Machine-learning estimates, not calculations

* film of ZrTe(10-11) (P-6m2) on CdP2(100) (Pna21): ML-r2SCAN+rVV10 (remark: this method failed a lab check: work of separation) interface separation energy 1.6 J/m2
* film of NiAl(110) (Pm-3m) on SrBi2Ta2O9(110) (Cmc21): ML-r2SCAN+rVV10 (remark: this method failed a lab check: work of separation) interface separation energy 1 J/m2
* film of Al(100) (Fm-3m) on NaBr(100) (Fm-3m): ML-r2SCAN+rVV10 (remark: this method failed a lab check: work of separation) interface separation energy 0.3 J/m2
* film of YSi2(001) (I41/amd) on Co2B(101) (I4/mcm): ML-r2SCAN+rVV10 interface separation energy 4.3 J/m2